1. orthorhombic Cu$_3$Y [Pmmn]: ML-r2SCAN interband part of Im ε(ω) at a photon energy of 3 eV 9.3
2. tetragonal DyErGe$_2$Li$_2$ [P4/nmm]: ML-r2SCAN interband part of Im ε(ω) at a photon energy of 3 eV 12.0